Estimated by a model fitted to DFT

{"formula": "4H-SiC", "sg": "P63mc", "case": "Mo on C's site next to Si on C's site", "xc": "ML-predicted HSE06", "binding energy (E_F at midgap, isolated defects minus complex) [eV]": 0.24}
{"formula": "wurtzite GaN", "sg": "P63mc", "case": "Ca on Ga's site next to Y on Ga's site", "xc": "ML-predicted HSE06", "binding energy (Ca_Ga (q = +1) + Y_Ga (q = 0) -> (Ca_Ga-Y_Ga) (q = +1), isolated defects minus complex) [eV]": 0.07}
{"formula": "zinc-blende GaP", "sg": "F4̄3m, cubic", "case": "nearest-neighbor Ge_Ga–v_Ga pair", "xc": "estimated HSE06", "binding energy (E_F at the VBM, isolated defects minus complex) [eV]": 0.1}
{"formula": "monoclinic HfO₂", "sg": "P2₁/c, monoclinic", "case": "nearest-neighbor Fᵢ–Nᵢ pair", "xc": "estimated HSE06", "binding energy (neutral defects, isolated defects minus complex) [eV]": 2.26}
{"formula": "zincite (ZnO)", "case": "nearest-neighbor Ca_Zn–Zr_Zn pair", "xc": "ML-estimated HSE06", "binding energy (Ca_Zn (q = 0) + Zr_Zn (q = +2) -> (Ca_Zn-Zr_Zn) (q = +2), isolated defects minus complex) [eV]": 0.11}
{"formula": "alpha-Al2O3", "sg": "R-3c", "case": "Te on O's site next to interstitial Cl", "xc": "estimated HSE06", "binding energy (Te_O (q = 0) + Clᵢ (q = -1) -> (Te_O-Clᵢ) (q = -1), isolated defects minus complex) [eV]": 0.69}
{"formula": "wurtzite AlN", "case": "nearest-neighbor La_Al–Ti_Al pair", "xc": "ML-estimated HSE06", "binding energy (La_Al (q = 0) + Ti_Al (q = +1) -> (La_Al-Ti_Al) (q = +1), isolated defects minus complex) [eV]": 0.26}
{"formula": "bixbyite In₂O₃", "sg": "Ia3̄, cubic", "case": "nearest-neighbor As_O–Ge_In pair", "xc": "ML-HSE06", "binding energy (Fermi level at the host's own trapped hole's level, isolated defects minus complex) [eV]": -0.91}
{"formula": "zinc-blende GaAs", "sg": "F4̄3m, cubic", "case": "nearest-neighbor As_Ga–La_Ga pair", "xc": "ML-HSE06", "binding energy (As_Ga (q = +1) + La_Ga (q = 0) -> (As_Ga-La_Ga) (q = +1), isolated defects minus complex) [eV]": 0.17}
{"formula": "beta-Ga₂O₃", "case": "nearest-neighbor Cd_Ga–Cl_O pair", "xc": "surrogate HSE06", "binding energy (neutral defects, isolated defects minus complex) [eV]": 3.97}